## glassy Hf–Y–O (27.6 at.% Hf, 6.9 at.% Y and 65.5 at.% O)
ML-r2SCAN+rVV10 results
remark: a learned potential made the glass
ρ: 8.69 g cm⁻³

## glassy Si–P–Al–O (20.9 at.% Si, 7.8 at.% P, 3.9 at.% Al and 67.3 at.% O)
ML-r2SCAN+rVV10 results
remark: a learned potential made the glass
ρ: 2.30 g cm⁻³